Surrogate-model predictions

Within estimated r²SCAN+rVV10, orthorhombic PdGe (101)/orthorhombic PtGe₂ (110) is found to have a work of separation of 1.76 J/m².

Heusler Co₂MnGe (100)/hexagonal NbN (101̄0) was studied in estimated r²SCAN+rVV10, where its work of separation equals 3.66 J/m².

Pm-3m SrTl(110) on P4/mmm CoPt(001) was studied in estimated r²SCAN+rVV10, where its work of separation equals 2.59 J/m².

Within estimated r²SCAN+rVV10, cubic ScN (100)/orthorhombic MgB₄ (101) is found to have a work of separation of 2.36 J/m².

I4/mcm W2B(211) on Fm-3m ThN(111) was studied in estimated r²SCAN+rVV10, where its work of separation equals 3.93 J/m².

Within estimated r²SCAN+rVV10, R-3m RbErO2(0001) on R-3m Ba2NF(0001) is found to have a work of separation of 0.17 J/m².

Within estimated r²SCAN+rVV10, RuAl (110)/PtSi (210) (MnP type) (remark: this method has passed no lab check, and failed one on pairs that react) is found to have a work of separation of 3.11 J/m².

Within estimated r²SCAN+rVV10, P-43m Cu3TaSe4(110) on P21/c Pb2O3(100) is found to have a work of separation of 0.85 J/m².

Within estimated r²SCAN+rVV10, P4/mcc NbTe4(100) on P-3m1 SrMg2N2(0001) (remark: this method failed a lab check: work of separation) is found to have a work of separation of 0.64 J/m².

CuAu (101)/TiC (001) (rock salt type) was studied in estimated r²SCAN+rVV10 (remark: this method has passed no lab check, and failed one on pairs that react), where its work of separation equals 1.98 J/m².

AgMg (110)/NaTaO₃ (001) (orthorhombic perovskite type) was studied in estimated r²SCAN+rVV10 (remark: this method failed a lab check: a work of adhesion's change between two substrates), where its work of separation equals 1 J/m².

Within estimated r²SCAN+rVV10, cubic V₃Ge (100)/cubic NiAl (110) is found to have a work of separation of 3.38 J/m².